Estimated by a model fitted to DFT

{"compound": "rutile GeO2", "space_group": "P42/mnm", "system": "Ti on Ge's site next to Y on Ge's site", "method": "surrogate hybrid DFT (HSE06)", "remark": "shallow levels aren't counted", "transition level above valence band (+1/0) [eV]": 0.3}
{"compound": "monoclinic zirconium(IV) oxide", "system": "defect pair of Ag on the Zr site and a Fe interstitial", "method": "estimated hybrid DFT (HSE06)", "binding energy (positive if they attract) (between neutral defects) [eV]": 5.83}